Predictions of a model fitted to DFT (not simulated directly):

When non-crystalline Al$_2$O$_3$-MgO-B$_2$O$_3$ (42.5 mol% MgO and 11.8 mol% B$_2$O$_3$, balance Al$_2$O$_3$) is calculated with ML-r2SCAN+rVV10 (remark: a learned potential made the glass), the mass per unit volume is 2.91 g/cm^3. We ran ML-DFT-r2SCAN on tetragonal Co$_4$Zn$_3$VMgRa in I4mm, No. 107 and found that its ħω_p is 2.45 eV. When rhombohedral Y$_2$C(10$\bar{1}$4) on a trirutile ZnSb$_2$O$_6$(100) substrate is calculated with ML-r2SCAN+rVV10 with HSE06 band edges (remark: this method failed a lab check), the n-type barrier height is -0.61 eV. When the (10$\bar{1}$1) trigonal Bi$_2$K$_3$Br$_9$ surface in P$\bar{3}$m1, No. 164 (from the bulk band edges) is calculated with ML-r2SCAN+rVV10, the ionization potential is 6.41 eV. We ran ML-DFT-HSE06 on the (101) surface of BaMgSi in Pnma (from the bulk band edges) and found that its ionization potential is 2.17 eV. We ran ML-DFT-r2SCAN on trigonal Cu$_6$Co$_2$Mg$_9$HoLa$_6$ in P3m1, No. 156 (remark: 4f levels left out) and found that its predicted band gap E$_g$ is 0.00 eV. When triclinic C$_{26}$H$_{18}$Br$_2$N$_2$O in P$\bar{1}$, No. 2 is calculated with ML-r2SCAN+rVV10, the electron effective mass is 7.2 m_e. We ran ML-DFT-HSE06 on amorphous Al68Si18Y14 oxide (remark: a learned potential made the glass) and found that its predicted E$_g$ including tail states is 5.43 eV. When the (0 0 1) monoclinic Zr$_3$La$_2$O$_9$ surface in C2/m, No. 12 is calculated with ML-DFT-r2SCAN, the ionization potential is 6.16 eV. We ran ML-r2SCAN+rVV10 on triclinic AgSr$_3$Rb$_5$Te$_3$O$_3$ in P1, No. 1 and found that its hole mass is 2.36 m_e. We ran ML-DFT-r2SCAN on monoclinic Pt$_3$Ta$_4$Y$_2$C$_3$ in C2/c, No. 15 and found that its ħω_p is 2.71 eV. We ran ML-r2SCAN+rVV10 with HSE06 band edges on a film of RuAl(110) on SrSnO$_3$(001) (orthorhombic perovskite type) and found that its n-type barrier height is 0.13 eV. We ran ML-DFT-HSE06 on non-crystalline Si$_{0.94}$Sr$_{0.06}$O$_x$N$_y$ (N/(N+O) = 0.35) (remark: a learned potential made the glass) and found that its predicted E$_g$ including tail states is 4.43 eV. We ran ML-DFT-r2SCAN on the (0 0 1) orthorhombic RhPt$_3$Cu$_3$Fe$_4$Ti$_{12}$ surface in Cmm2, No. 35 and found that its surface formation energy is 2.08 J m-2. We ran ML-r2SCAN+rVV10 on amorphous Si36W64 at 2.253 g/cm³ (remark: a learned potential made the glass) and found that its Young's modulus is 231 GPa. When orthorhombic W$_3$V$_3$Sc$_5$Y in Cmmm, No. 65 is calculated with ML-DFT-r2SCAN, the E$_{form}$ is 0.08 eV atom⁻¹. We ran ML-r2SCAN+U on cubic Ni$_2$SrF$_6$ in P4$_3$32, No. 212 and found that its hole mass is 23.6 m_e. When cubic Rb$_3$Si$_{19}$B$_4$ in P$\bar{4}$3n, No. 218 is calculated with ML-PBEsol + SOC, the intrinsic resistivity at 300 K is 87 μΩ-cm. We ran ML-DFT-r2SCAN on orthorhombic SnFe$_2$ZnN$_4$ in Pmn2$_1$, No. 31 and found that its high-frequency dielectric constant ε$_∞$ (r2SCAN) is 9.2. We ran ML-r2SCAN with HSE06 band edges on a V$_2$Ga$_5$/ZnSe(001) Schottky contact (remark: this method failed a lab check) and found that its n-type barrier height is 0.92 eV. When monoclinic RhYCaP$_2$ in C2/m, No. 12 is calculated with ML-DFT-r2SCAN, the E$_{form}$ is -1.34 eV atom⁻¹. When amorphous Nb0.8Ti0.2O2.4 on GaN is calculated with ML-r2SCAN with hybrid band edges (remark: a learned potential made the glass; this method failed a lab check), the conduction band offset (CBO, Nb$_{0.8}$Ti$_{0.2}$O$_{2.4}$ relative to GaN) is 0.76 eV. We ran an ML model of a dielectric-dependent hybrid + SOC on the junction between LaInO$_3$ and LaSc$_{0.75}$Al$_{0.25}$O$_3$, strained to PrScO$_3$ (001) (remark: this method failed a lab check) and found that its band offset VBM(LaInO$_3$) − VBM(LaAl$_{0.25}$Sc$_{0.75}$O$_3$) is 0.21 eV. We ran ML-DFT-r2SCAN on monoclinic AgPtSc in C2/m, No. 12 and found that its ħω_p is 4.23 eV. We ran ML-DFT-r2SCAN on a neutral vacancy on the O sublattice (V$_{\mathrm{O}}$) in orthorhombic dizinc titanate in Pnma, No. 62 (under oxygen-rich conditions) and found that its energy of formation is 4.87 eV. When tetragonal Zr$_8$BPSN$_3$ in I$\bar{4}$m2, No. 119 is calculated with ML-r2SCAN, quasi-harmonic to first order, the r2SCAN-calculated average linear thermal expansivity at T = 300 K is 7.1 ×10⁻⁶ K⁻¹. When rhombohedral MoSO$_6$ in R$\bar{3}$, No. 148 is calculated with ML-DFT-r2SCAN, the static dielectric constant κ is 68. When Ba migration by the vacancy mechanism in Ba5CaO6 in C2/m (charge: 2, path: the easiest) is calculated with ML-HSE06 on a learned potential's paths, the E$_m$ is 1.18 eV. We ran ML-DFT-r2SCAN on the (1 1 0) tetragonal rubidium indium selenide surface in I4/mcm, No. 140 and found that its ionization potential is 3.53 eV. When trigonal WPt$_5$Ni$_7$AlLi$_6$ in P31m, No. 157 is calculated with ML-DFT-r2SCAN, the compression modulus is 149 GPa. When monoclinic Sc$_3$LaN$_4$ in Cm, No. 8 is calculated with ML-DFT-r2SCAN, the predicted band gap E$_g$ is 0.96 eV. We ran ML-r2SCAN+rVV10 on non-crystalline Al$_{17}$B$_{21}$H$_{45}$W$_{17}$ (2.170 g/cm3) (remark: a learned potential made the glass) and found that its formation energy per atom is 0.07 eV atom⁻¹.